ML-r2SCAN with HSE06 band edges gives AlGaN2 (10-10) covered by ZrNi2Ga (remark: this method failed a lab check) an Ec − EF at the interface of 1.76 eV. ML-r²SCAN gives Ag3ZnIn (space group P21/m) a ρ(300 K) of 7.8 micro-ohm cm. an ML model of a dielectric-dependent hybrid with spin–orbit coupling gives β-Al0.25In0.25Ga1.5O3/β-Al1.5In0.5O3 on β-Al1.25Ga0.75O3(010) (remark: this method failed a lab check) a VBO (first layer − the second layer) of 0.27 eV. ML-r²SCAN predicts that Ge15Te40Se45 glass (remark: a learned potential made the glass) has a static dielectric constant ε0 of 16.5. ML-r2SCAN with HSE06 band edges predicts that ErAu2 on Ge(111) (remark: this method failed a lab check; 4f levels left out) has an Ec − EF at the interface of 0.40 eV. ML-r2SCAN+rVV10 predicts that double-layer CaHI (remark: this method failed a lab check) has an interlayer separation energy of 0.229 J/m^2. ML-r2SCAN+rVV10 predicts that double-layer Ti5P2S4 (remark: this method failed a lab check) has an interlayer separation energy of 0.396 J/m^2. ML-r2SCAN+rVV10 predicts that 56.6TiO2–15.6La2O3–27.7HfO2 glass (mol%) (remark: a learned potential made the glass) has a volumetric mass density of 6.01 g cm⁻³. ML-r²SCAN predicts that Pd8SrP2 (space group C2/m, monoclinic) has a predicted band gap Eg of 0.00 eV. ML-r²SCAN gives a crystalline WNi gate on HfO2 (remark: a learned potential made the glass; this method failed a lab check) an effective workfunction Φ_eff of 4.19 eV. ML-HSE06 gives interstitial H in Ca2GeAs2 (space group P21/c) (remark: further charges may be stable) a (0/-) level relative to the valence band maximum of 0.48 eV. ML-r2SCAN+rVV10 gives P63mc AlN(10-10) on Pnnm PtO2(110) (remark: this method failed a lab check) a work of interfacial separation of 2.64 J/m^2.